Surrogate-model predictions

We ran ML-estimated r²SCAN+rVV10 on CsPbF3(100) [Pm-3m] grown on PtS(101) [P42/mmc] and found that its work of separation is 0.93 J m⁻².

When TaO2(100) [P42/mnm] grown on Nb3Pt(110) [Pm-3n] is calculated with ML-estimated r²SCAN+rVV10, the work of separation is 2.71 J m⁻².